Machine-learned estimates follow: all values approximate what the named method would give, and none is a calculation or measurement. Some random noise has been added.

The predicted interfacial work of separation (both surfaces relaxed, impurity retained by the one that binds it more strongly) for YVO4(100) (zircon structure) coated with CuPd(110), with an amount of O equivalent to 3/4 ML at the boundary (remark: this method failed a lab check: a work of adhesion's change between two substrates), using estimated r2SCAN+rVV10, is 0.74 J/m2.
At the estimated HSE06 level, the capture energy (drop in energy on adding one neutral interstitial to the neutral cluster) for Ag at an interstitial site added to a vacancy whose nearest neighbours include two Sb in Ge is 3.1 eV.
If estimated HSE06 is used for an empty O lattice site paired with Nb on the Sn sublattice at nearest-neighbour distance in SnO2, the resulting pair binding energy (neutral charge states, negative if unbound) is 0.1 eV.
Going by estimated HSE06, the neutral binding energy (referenced to the two isolated neutral defects, positive if pairing is favoured) for Pt on the Ga sublattice and a single Au atom replacing Ga on neighbouring sites in β-Ga2O3 should be about 0.35 eV.
In estimated r2SCAN, the dopant segregation energy (best interface site relative to the semiconductor interior, negative if the interface is preferred) associated with a substitutional Be atom at the SiGe(110) face beneath a layer of Nb3Rh (remark: an idealized interface) is about -0.9 eV.
Method: estimated r2SCAN; property: energy of segregation (dopant at the optimal interface site minus dopant in the semiconductor); structure: LaGa2 on Si(110) with a single Ga atom replacing Si at the interface (remark: an idealized interface); value: -1.0 eV.
